# Values estimated by a neural network for known or invented materials

tetragonal CaTi2Al2O6 (P4/mmm, No. 123) / ML-r²SCAN+U / mean sound speed 5.5 km/s
orthorhombic LaAl2Au4 (Immm, No. 71) / ML-r2SCAN / mean sound speed 1.9 km/s
ZrWSnIn (P63mc) / ML-r2SCAN / mean sound speed 2.6 km/s
rhombohedral IrSi64 (R-3m, No. 166) / ML-r2SCAN / mean sound speed 5.5 km/s
monoclinic Pu3Bi8O15 (C2/c, No. 15) / ML-r2SCAN / mean sound speed 1.8 km/s
Ga5Co3Pt (Fm-3m) / ML-r2SCAN / mean sound speed 2.7 km/s
tetragonal HoIrSi3 (I4mm, No. 107) / ML-r2SCAN / mean sound speed 3.1 km/s
hexagonal Cr4C2SeS (P-6m2, No. 187) / ML-r2SCAN / mean sound speed 4.5 km/s
Ba3Pt4Ge2 (C2/m) / ML-r2SCAN / mean sound speed 1.6 km/s
Ca2Au4InSi3 (P-4m2) / ML-r2SCAN / mean sound speed 2.1 km/s
hexagonal Ni2SnTe2 (P6_3/mmc, No. 194) / ML-r²SCAN+rVV10 / mean sound speed 2.0 km/s
orthorhombic C6Na4NiN4O2 (P2_12_12_1, No. 19) / ML-r²SCAN+rVV10 / mean sound speed 2.7 km/s
rhombohedral Ba3CaSi3C (R-3, No. 148) / ML-r2SCAN / mean sound speed 2.5 km/s
monoclinic EuTa4O12 (Pm, No. 6) / ML-r2SCAN / mean sound speed 3.3 km/s
tetragonal PtCu4Bi4 (I4/mmm, No. 139) / ML-r2SCAN / mean sound speed 1.4 km/s
rhombohedral Si2Ni2GeF16 (R-3, No. 148) / ML-r²SCAN+U / mean sound speed 3.5 km/s
tetragonal ScOF (P4_12_12, No. 92) / ML-r2SCAN / mean sound speed 4.5 km/s
hexagonal Cs2RbHfOF5 (P6_3/mmc, No. 194) / ML-r2SCAN / mean sound speed 1.9 km/s
hexagonal MgAl4Fe2Ni9Au2 (P-6m2, No. 187) / ML-r2SCAN / mean sound speed 3.0 km/s
hexagonal Ca3Co2Ni4Sb3As3 (P-6m2, No. 187) / ML-r2SCAN / mean sound speed 2.9 km/s
trigonal Ta3Cr8Ag (P3m1, No. 156) / ML-r2SCAN / mean sound speed 3.1 km/s
orthorhombic La2NiPt2 (Immm, No. 71) / ML-r2SCAN / mean sound speed 1.6 km/s
LaCoSc5 (P4/mmm) / ML-r2SCAN / mean sound speed 2.9 km/s
tetragonal Y3Ga4AgSbRh4 (P-4m2, No. 115) / ML-r2SCAN / mean sound speed 2.1 km/s
orthorhombic Pr2Co2AsC (Immm, No. 71) / ML-r2SCAN / mean sound speed 2.8 km/s
orthorhombic Ba3Zn2Ga9 (Immm, No. 71) / ML-r2SCAN / mean sound speed 2.4 km/s
monoclinic Cd15PdTe15 (Pc, No. 7) / ML-r2SCAN / mean sound speed 1.7 km/s
monoclinic PdAu4Ba (C2/m, No. 12) / ML-r2SCAN / mean sound speed 1.5 km/s
orthorhombic Ce2Pt3Si5 (Ibam, No. 72) / ML-r2SCAN / mean sound speed 3.1 km/s
tetragonal Y2Pt3GaSi4 (P-4m2, No. 115) / ML-r2SCAN / mean sound speed 2.5 km/s
trigonal BaMn2Sb2 (P-3m1, No. 164) / ML-r²SCAN+rVV10 / mean sound speed 2.4 km/s
HfFeRu2 (Fm-3m) / ML-r2SCAN / mean sound speed 3.2 km/s